Within ML-r2SCAN meta-GGA, amorphous Zn48Al29Sn23 oxide (remark: a learned potential made the glass) is found to have an ε_s of 12.3.
Within ML-r2SCAN meta-GGA, NaTaInW2N7 [P2/m] is found to have an electron band mass of 0.67 m_e.